1. P42/mnm MgF2(110) on I-42d CuBS2(101): ML-r²SCAN+rVV10 with HSE06 band edges barrier height for holes going from MgF<sub>2</sub> to CuBS<sub>2</sub> -5.80 eV
2. I-42d MgGeP<sub>2</sub> (001)/Cmcm BaPdS<sub>2</sub> (010) stack, fit 2: ML-r²SCAN+rVV10 with HSE06 band edges barrier height for holes going from MgGeP<sub>2</sub> to BaPdS<sub>2</sub> 0.33 eV
3. P-3m1 Ge<sub>2</sub>Sb<sub>2</sub>Te<sub>5</sub> (0001)/P4<sub>2</sub>/mnm SnO<sub>2</sub> (101) stack: ML-r²SCAN+rVV10 with HSE06 band edges barrier height for holes going from Ge<sub>2</sub>Sb<sub>2</sub>Te<sub>5</sub> to SnO<sub>2</sub> 2.89 eV
4. R-3m B<sub>6</sub>O (0001)/R-3m Ba<sub>2</sub>NF (10-14) stack: ML-r²SCAN+rVV10 with HSE06 band edges barrier height for holes going from B<sub>6</sub>O to Ba<sub>2</sub>NF -1.64 eV
5. P4/nmm SmSF (001)/P4/nmm SnO (001) stack: ML-r²SCAN+rVV10 with HSE06 band edges (remark: 4f levels left out) barrier height for holes going from SmSF to SnO -1.98 eV
6. P31c Si<sub>3</sub>N<sub>4</sub> (10-10)/R-3m SnSb<sub>2</sub>Te<sub>4</sub> (0001) stack: ML-r²SCAN+rVV10 with HSE06 band edges barrier height for holes going from Si<sub>3</sub>N<sub>4</sub> to SnSb<sub>2</sub>Te<sub>4</sub> -1.75 eV
7. Fm-3m Ba<sub>2</sub>MgWO<sub>6</sub> (111)/I4/mmm La<sub>2</sub>O<sub>2</sub>Te (103) stack: ML-r²SCAN+rVV10 with HSE06 band edges barrier height for holes going from Ba<sub>2</sub>MgWO<sub>6</sub> to La<sub>2</sub>O<sub>2</sub>Te -2.51 eV
8. P4/nmm LaOCl (001)/P2<sub>1</sub>/c As<sub>2</sub>Se<sub>3</sub> (010) stack: ML-r²SCAN+rVV10 with HSE06 band edges barrier height for holes going from LaOCl to As<sub>2</sub>Se<sub>3</sub> -2.17 eV
9. P4<sub>2</sub>/mnm ZnF<sub>2</sub> (110)/I4/mmm Ca<sub>4</sub>As<sub>2</sub>O (001) stack: ML-r²SCAN+rVV10 with HSE06 band edges barrier height for holes going from ZnF<sub>2</sub> to Ca<sub>4</sub>As<sub>2</sub>O -4.80 eV
10. Pnma PbBr2(001) on Fm-3m Ba2MgWO6(100): ML-r²SCAN+rVV10 with HSE06 band edges barrier height for holes going from PbBr<sub>2</sub> to Ba<sub>2</sub>MgWO<sub>6</sub> 0.73 eV
11. Pnma BaBr2(100) on F-43m BeSe(110): ML-r²SCAN+rVV10 with HSE06 band edges barrier height for holes going from BaBr<sub>2</sub> to BeSe -1.72 eV
12. R-3 Zn<sub>2</sub>SiO<sub>4</sub> (11-20)/F-43m InAs (110) stack: ML-r²SCAN+rVV10 with HSE06 band edges barrier height for holes going from Zn<sub>2</sub>SiO<sub>4</sub> to InAs -2.75 eV
13. I4/mcm SrS<sub>2</sub> (112)/P6<sub>3</sub>/mmc BN (0001) stack: ML-r²SCAN+rVV10 with HSE06 band edges barrier height for holes going from SrS<sub>2</sub> to BN 2.77 eV
14. Fm-3m MgO(100) on Pm-3m PbTiO3(100): ML-r²SCAN+rVV10 with HSE06 band edges barrier height for holes going from MgO to PbTiO<sub>3</sub> -0.61 eV
15. Fm-3m CaF<sub>2</sub> (111)/Fm-3m K<sub>2</sub>Pt (111) stack: ML-r²SCAN+rVV10 with HSE06 band edges barrier height for holes going from CaF<sub>2</sub> to K<sub>2</sub>Pt -6.10 eV
16. Ibam Ba2ZnSb2(110) on I-42d CuGaSe2(110), fit 2: ML-r²SCAN+rVV10 with HSE06 band edges barrier height for holes going from Ba<sub>2</sub>ZnSb<sub>2</sub> to CuGaSe<sub>2</sub> 1.00 eV
17. I4/mmm La<sub>2</sub>O<sub>2</sub>Te (102)/R-3m Al<sub>4</sub>C<sub>3</sub> (0001) stack: ML-r²SCAN+rVV10 with HSE06 band edges barrier height for holes going from La<sub>2</sub>O<sub>2</sub>Te to Al<sub>4</sub>C<sub>3</sub> 0.24 eV
18. Fm-3m SrF<sub>2</sub> (111)/P2<sub>1</sub>/c La<sub>2</sub>SiO<sub>5</sub> (10-1) stack: ML-r²SCAN+rVV10 with HSE06 band edges barrier height for holes going from SrF<sub>2</sub> to La<sub>2</sub>SiO<sub>5</sub> -2.68 eV
19. Fm-3m MgO (100)/Fm-3m NaCl (100) stack: ML-r²SCAN+rVV10 with HSE06 band edges barrier height for holes going from MgO to NaCl 1.31 eV
20. Fm-3m PbS (100)/P-4m2 InGaAs<sub>2</sub> (100) [zincblende (110)] stack, fit 2: ML-r²SCAN+rVV10 with HSE06 band edges barrier height for holes going from PbS to InGaAs<sub>2</sub> -0.12 eV
21. F-43m ZnS (100)/P4<sub>2</sub>/mnm SnO<sub>2</sub> (100) stack, fit 2: ML-r²SCAN+rVV10 with HSE06 band edges barrier height for holes going from ZnS to SnO<sub>2</sub> 2.24 eV
22. Fm-3m NiO (100)/Fm-3m CaF<sub>2</sub> (110) stack: ML-r²SCAN+rVV10 with HSE06 band edges barrier height for holes going from NiO to CaF<sub>2</sub> 3.82 eV
23. P2<sub>1</sub>/c Ba<sub>3</sub>As<sub>14</sub> (011)/F-43m TiCoSb (100) stack: ML-r²SCAN+rVV10 with HSE06 band edges barrier height for holes going from Ba<sub>3</sub>As<sub>14</sub> to TiCoSb -0.27 eV
24. F-43m CdTe(110) on F-43m TiCoSb(110), fit 3: ML-r²SCAN+rVV10 with HSE06 band edges barrier height for holes going from CdTe to TiCoSb -0.82 eV
25. R-3m NaN3(01-12) on Pnnm RuSb2(010), fit 2: ML-r²SCAN+rVV10 with HSE06 band edges barrier height for holes going from NaN<sub>3</sub> to RuSb<sub>2</sub> -1.73 eV
26. P6<sub>3</sub>/mmc CaIn<sub>2</sub>P<sub>2</sub> (0001)/Fm-3m SnTe (100) stack: ML-r²SCAN+rVV10 with HSE06 band edges barrier height for holes going from CaIn<sub>2</sub>P<sub>2</sub> to SnTe -0.11 eV
27. F-43m GaAs (110)/Fd-3m Ca<sub>2</sub>Nb<sub>2</sub>O<sub>7</sub> (110) stack: ML-r²SCAN+rVV10 with HSE06 band edges barrier height for holes going from GaAs to Ca<sub>2</sub>Nb<sub>2</sub>O<sub>7</sub> 2.11 eV
28. Pnma TlF<sub>3</sub> (101)/P6<sub>3</sub>/mmc InSe (0001) stack: ML-r²SCAN+rVV10 with HSE06 band edges barrier height for holes going from TlF<sub>3</sub> to InSe -3.75 eV
29. Fm-3m SrTe (100)/Fm-3m CaS (100) stack: ML-r²SCAN+rVV10 with HSE06 band edges barrier height for holes going from SrTe to CaS 1.13 eV
30. Ibam SiS<sub>2</sub> (010)/P6<sub>3</sub>/mmc InGaO<sub>3</sub> (0001) stack: ML-r²SCAN+rVV10 with HSE06 band edges barrier height for holes going from SiS<sub>2</sub> to InGaO<sub>3</sub> 1.06 eV
31. Fm-3m BaF<sub>2</sub> (110)/F-43m DyNiSb (110) stack: ML-r²SCAN+rVV10 with HSE06 band edges (remark: 4f levels left out) barrier height for holes going from BaF<sub>2</sub> to DyNiSb -6.71 eV
32. Fm-3m Rb2Te(111) on P3221 SiO2(01-11): ML-r²SCAN+rVV10 with HSE06 band edges barrier height for holes going from Rb<sub>2</sub>Te to SiO<sub>2</sub> 6.17 eV